compound  space group  case  functional  remark  result
Si0.79B0.21O0.58N0.87 glass  -  -  ML-r²SCAN  a learned potential made the glass  εs 6.16
Si0.65B0.25Zr0.1O1.56N0.21 glass  -  -  ML-r²SCAN+rVV10  a learned potential made the glass  density 2.50 g cm⁻³
Sb23Te24Se15S38 glass (at.%)  -  -  ML-r²SCAN+D3  a learned potential made the glass  E_form -0.06 eV atom⁻¹
(131)-oriented monoclinic CuMgO2 surface  C2/m  from the bulk band edges  ML-r²SCAN  -  ionisation energy 4.55 eV
tetragonal Zr2PdCu2  P4/mbm  -  ML-r²SCAN  -  free-carrier plasma frequency 3.45 eV
orthorhombic Ba2TbInSe5  Cmc21  -  ML-HSE  -  enthalpy of formation -1.86 eV atom⁻¹
Ag(111) on LiYF4(101) (scheelite structure)  -  -  ML-r²SCAN+rVV10  this method failed a lab check  W_sep 0.38 J/m^2
orthorhombic Mo2RhIr5  Amm2  -  ML-r²SCAN  -  free-carrier plasma frequency 4.95 eV